Machine-learning estimates for real and hypothetical materials (not calculations).

| formula | symmetry | functional | refractive index extrapolated to infinite wavelength |
|---|---|---|---|
| zirconium tin oxide (ZrSn2O6) | Pnnm | ML-r²SCAN shifted to the HSE06 gap | 2.0 |
| potassium rubidium tungsten oxide (KRb7W4O16) | C2/m | ML-r²SCAN shifted to the HSE06 gap | 1.7 |
| lithium copper fluoride (LiCuF4) | P2_1/c | ML-r²SCAN shifted to the HSE06 gap | 1.7 |
| C9H11ClAgN6 | Pmn2_1 | ML-r²SCAN+rVV10 shifted to the HSE06 gap | 1.8 |
| KAg5F8 | P1 | ML-r²SCAN shifted to the HSE06 gap | 2.5 |
| copper chromium chloride (CuCrCl5) | C2/m | ML-r²SCAN+U shifted to the HSE06 gap | 2.0 |
| calcium lanthanum gallium oxide (CaLaGa3O7) | Cmm2 | ML-r²SCAN shifted to the HSE06 gap | 1.8 |
| Rb2UB2O7 | C2/c | ML-r²SCAN shifted to the HSE06 gap | 1.7 |
| Hf2Zr3InNi6Sb5 | Cm | ML-r²SCAN shifted to the HSE06 gap | 4.4 |
| NH4V(NH3)O(SbO4) | P21 | ML-r²SCAN+U+rVV10 shifted to the HSE06 gap | 1.8 |
| Ra5SiGeN6 | P212121 | ML-r²SCAN shifted to the HSE06 gap | 2.4 |
| C12H14CuO7Ge2 | C2/c | ML-r²SCAN+rVV10 shifted to the HSE06 gap | 1.7 |
| ZnMn2O(SO4)2 | Pnma | ML-r²SCAN+U shifted to the HSE06 gap | 1.7 |
| cerium chromium fluoride (CeCrF6) | C2 | ML-r²SCAN+U+rVV10 shifted to the HSE06 gap | 1.52 |
| VHS2 | R3m | ML-r²SCAN+rVV10 shifted to the HSE06 gap | 3.2 |
| Sr3Al2ZnB2Se10 | C2/m | ML-r²SCAN+rVV10 shifted to the HSE06 gap | 2.4 |
| indium gallium sulfide (InGa3S4) | P2_1/m | ML-r²SCAN+rVV10 shifted to the HSE06 gap | 2.6 |
| francium yttrium rubidium bromide (Fr2YRbBr6) | Fm-3m | ML-r²SCAN+rVV10 shifted to the HSE06 gap | 1.7 |
| cadmium aluminum oxide (Cd5Al6O14) | Cmc2_1 | ML-r²SCAN shifted to the HSE06 gap | 1.8 |
| PtGeS4 | P2/m | ML-r²SCAN+rVV10 shifted to the HSE06 gap | 3.2 |
| C13H8O3S | C2/c | ML-r²SCAN+rVV10 shifted to the HSE06 gap | 1.9 |
| rubidium silver neptunium telluride (Rb2Ag2NpTe4) | C2/m | ML-r²SCAN+rVV10 shifted to the HSE06 gap | 2.9 |
| NH3BH3 | Cmc21 | ML-r²SCAN+rVV10 shifted to the HSE06 gap | 1.55 |
| Ca4MnFe3O10 | P21/c | ML-r²SCAN+U shifted to the HSE06 gap | 2.0 |